Approximate values from a learned model.

According to ML-r²SCAN+rVV10 with HSE06 band edges, 1L HfS₂ contacted by Re(0001) (remark: this method failed a lab check) has a φBn of 0.32 eV.
At the ML-r²SCAN+rVV10 with HSE06 band edges level, monolayer ZrS2 on Re(0001) (remark: this method failed a lab check) shows a φBn of 0.44 eV.